Provenance: each value below was estimated by a machine-learned model emulating the named method, and none was calculated or measured. Some random noise has been added.

Result for Sb on the C sublattice immediately neighbouring the B-on-C substitution in diamond, estimated HSE06 level, binding energy (drop in energy from two distant neutral defects to one neutral pair): 5.0 eV.
Entry for one Hf atom in place of a host W atom next to a single Nb atom replacing W in bulk 2H-WSe2 (remark: all defects neutral): estimated HSE06 pair binding energy = about 0.5 eV.
We report the estimated HSE06 binding energy (cost of moving the two defects far apart, all species neutral) for wurtzite GaN containing one Au atom in an interstitial position and Au at an interstitial site as nearest neighbours as about 0.36 eV.
The binding energy (separated minus paired, all defects neutral) obtained with estimated HSE06 for ZrO2 (P21/c) with a single Y atom replacing Zr sitting right next to a single Bi atom replacing O is 1.2 eV.
The short answer is that the estimated HSE06 defect-pair binding energy for the nearest-neighbour configuration of the Cl_i defect and one Zr atom in an interstitial position in CaF2 (Fm-3m) (remark: all defects neutral) is about 8.18 eV.
When a complex of Sb at a site normally held by O and a single H atom replacing O at nearest-neighbour separation in ZrSiO4 is treated with estimated HSE06, the binding energy (drop in energy from two distant neutral defects to one neutral pair) is -0.2 eV.
We report the estimated HSE06 defect binding energy (pair and separate parts all uncharged, positive means bound) for Al occupying one Ti site and Sn occupying one Ti site side by side in anatase TiO2 as 0.63 eV.
Method: estimated HSE06; property: binding energy (drop in energy from two distant neutral defects to one neutral pair); structure: a defect pair in SrTiO3 with W occupying one Sr site next to the Bi_O substitutional defect; value: 4.7 eV.
Estimated binding energy for a complex of the Ti-on-Mo substitution and the Te_S substitutional defect at nearest-neighbour separation in monolayer MoS2 (remark: all defects neutral) (estimated HSE06): 0.4 eV.
In estimated HSE06, the pairwise binding energy associated with an extra Cl atom on the monolayer directly beside one As atom in place of a host S atom in monolayer MoS2 (remark: all defects neutral) is 1.7 eV.
If you need the pair binding energy for the first-neighbour pair formed by Ca on the Be sublattice and the S_O substitutional defect in BeO (P63mc) (remark: all defects neutral), estimated HSE06 gives about -0.03 eV.
For the defect-pair binding energy (all species neutral, positive for attraction) for monolayer WSe2 with an adsorbed Zr atom sitting right next to the Te-on-Se substitution, the estimated HSE06 value is -0.1 eV.
The estimated HSE06 result for the binding energy (separated minus paired, all defects neutral) of one N atom in an interstitial position paired with interstitial S at nearest-neighbour distance in β-Si3N4 is about 3.9 eV.
For reference, the estimated HSE06 binding energy (drop in energy from two distant neutral defects to one neutral pair) for the nearest-neighbour pair of the Ba_C substitutional defect and Li on a host lattice site in C is about 8.1 eV.
In the case of Bi substituting for O paired with an extra Li atom between lattice sites at nearest-neighbour distance in monoclinic HfO2, the association energy (energy released on pairing, with all species neutral) from estimated HSE06 is 2.7 eV.
Estimated HSE06 binding energy (drop in energy from two distant neutral defects to one neutral pair) for α-Al2O3 containing a single S interstitial and vanadium at an interstitial site as nearest neighbours: 5.1 eV.
Property: defect binding energy (pair and separate parts all uncharged, positive means bound); system: the nearest-neighbour pair of Bi on the As sublattice and Bi occupying one As site in AlAs (F-43m); estimated HSE06 value: 0.10 eV.
